Values estimated by a neural network for real and hypothetical materials (not simulated directly):

1. amorphous Ge32As23Se45: ML-r2SCAN+rVV10 (remark: a learned potential made the glass) formation energy relative to the pure elements -0.1 eV atom⁻¹
2. triclinic Hf$_7$Mg$_3$Ti$_{14}$N$_{18}$O$_{18}$ (space group P-1, triclinic): ML-r2SCAN hole mass 1.3 m_0
3. monoclinic Na$_2$GeSe$_3$ (space group P2$_1$/c, monoclinic): ML-r2SCAN+D4 shear modulus 11 GPa
4. Zr(10-10) (P6$_3$/mmc)/SrMg$_2$Sb$_2$(10-11) (P-3m1): ML-r2SCAN+rVV10 with HSE06 band edges (remark: this method failed a lab check) φ$_{Bn}$ 0.3 eV
5. amorphous Si0.8Er0.2O1.9 on monolayer MoS2: ML-r2SCAN with hybrid band edges (remark: a learned potential made the glass; this method failed a lab check; 4f levels left out) conduction band offset (CBO, Si$_{0.8}$Er$_{0.2}$O$_{1.9}$ relative to MoS$_2$) 2.9 eV
6. Mg4Sr2C9 (space group C2/m), (001) surface: an ML model of the study of adsorption in HSE06 (starting from r2SCAN's structures) hybrid-DFT (HSE06) adsorption energy for *O 0.1 eV
7. MgAg(100) (Pm-3m)/Sm$_2$O$_2$S(0001) (P-3m1): ML-r2SCAN+rVV10 with HSE06 band edges (remark: this method failed a lab check; 4f levels left out) φ$_{Bn}$ 0.7 eV
8. LiMoSi2 (space group P4/mmm), (211) surface: ML-r2SCAN E$_{vac}$ − E$_F$ 3.9 eV